Surrogate-model predictions for known or invented materials (not first-principles results).

formula  space group  theory  distance to the next conduction band of its spin [eV]
Tl2NaCrO4  P-3m1  ML-r2SCAN+U  0.4
monoclinic Rb2AgRuF6  P2_1/c  ML-DFT-r2SCAN  0.0